Wherever a method is named below, the value is a machine-learned estimate of what it would give, not a calculation or measurement. Some random noise has been added.

In the case of the Sb (0001)/Sr-terminated cubic perovskite-type SrMoO3 (001) boundary decorated with 13.5 atoms/nm² of P (remark: not checked against measurements), the relaxed adhesion energy (work per area to split the interface, minimized over which surface keeps the impurity) from ML-r2SCAN meta-GGA is 0.3 J/m².
If ML-r2SCAN+rVV10 is used for an interface holding a sheet density of 1.3e15 P atoms per cm² between TiN (001) and Al-terminated 211 MAX-type V2AlC (0001) (remark: this method has passed no lab check, and failed one on pairs that react), the resulting relaxed separation work is 1.7 J/m².
The ML-r2SCAN+rVV10 prediction for the relaxed separation work of Al3Sc (111)/rock salt-type ZrC (001) with 0.55 ML of N between film and substrate (remark: this method has passed no lab check, and failed one on pairs that react) is 1.1 J/m².
This section concerns the W (110)/andalusite-type Al2SiO5 (001) junction incorporating H at 11.4 atoms per nm² (remark: not checked against measurements), whose work of separation after relaxation in ML-r2SCAN meta-GGA is 0.6 J/m².
Based on ML-r2SCAN meta-GGA, the work of separation (relaxed, with the impurity staying on whichever surface gives the lower energy) for Cr (110) deposited over B impurities at 1.4e15 cm⁻² on rock salt-type KCl (110) (remark: not checked against measurements) is estimated at about 0.48 J/m².
With the ML-r2SCAN meta-GGA functional, the relaxed work of separation for Sr-terminated orthorhombic perovskite-type SrSnO3 (010) covered first with 0.89 ML of Mg and then with Pd (001) (remark: not checked against measurements) works out to 1.2 J/m².
According to ML-r2SCAN+rVV10, the work of separation after relaxation for TiSi2 (111) (C54 type) coated with Ce (111), with Cl at an areal density of 8.9 nm^-2 at the boundary (remark: this method has passed no lab check, and failed one on pairs that react) equals about 1.2 J/m².
ML-r2SCAN+rVV10 film-substrate work of separation (including relaxation, with the impurity remaining on the surface where it is more stable) for Be (0001) bonded to aluminium diboride-type YB2 (10-11) with 0.28 ML of B in between (remark: this method has passed no lab check, and failed one on pairs that react): about 2.31 J/m².
Going by ML-r2SCAN+rVV10, the relaxed work of separation (cost per unit area of detaching the film, with the impurity on the more favourable face) for the NiAl (110)/rhombohedral oxyfluoride-type YOF (0001) interface with 4.0 Mn atoms per square nanometre (remark: this method failed a lab check: a work of adhesion's change between two substrates) should be 0.9 J/m².
For reference, the ML-r2SCAN meta-GGA relaxed work of separation for the interface between Al3Sc (111) and delafossite-type PtCoO2 (01-12) containing a sheet density of 9.1e14 N atoms per cm² (remark: not checked against measurements) is 2.9 J/m².
This section concerns an interface holding B at 2.1 atoms per nm² between RuAl (110) and aluminium diboride-type YB2 (10-11) (remark: this method has passed no lab check, and failed one on pairs that react), whose work of adhesion (energy per area to part the interface into relaxed surfaces, leaving the impurity where the energy is lower) in ML-r2SCAN+rVV10 is about 3.5 J/m².
When the interface between Ru (0001) and rock salt-type NbC (001) containing O at an areal density of 9.3 nm^-2 (remark: this method has passed no lab check, and failed one on pairs that react) is treated with ML-r2SCAN+rVV10, the interfacial work of separation (both surfaces relaxed, impurity retained by the one that binds it more strongly) is about 1.8 J/m².
With ML-r2SCAN meta-GGA, the relaxed separation energy per unit area for Ta (110) on rock salt-type HfC (001) with H at a coverage of 0.86 ML between them (remark: not checked against measurements) is 1.99 J/m².
Checked the ML-r2SCAN meta-GGA relaxed separation energy per unit area for Ta (110)/BaO-terminated cubic perovskite-type BaTiO3 (001) with 10.5 atoms/nm² of N between film and substrate (remark: not checked against measurements) and got about 1.0 J/m².
Modelling Pt3Sn (111) deposited over 11.8 Cl atoms per square nanometre on rutile-type MgF2 (101) (remark: not checked against measurements) with ML-r2SCAN meta-GGA, one finds that the relaxed separation energy per unit area is 0.2 J/m².
In the ML-r2SCAN meta-GGA description of the Au (111)/rutile-type OsO2 (110) interface with S at 1 monolayer coverage (remark: not checked against measurements), the relaxed separation work (lower of the values for leaving the impurity on the film or on the substrate) is 0.5 J/m².
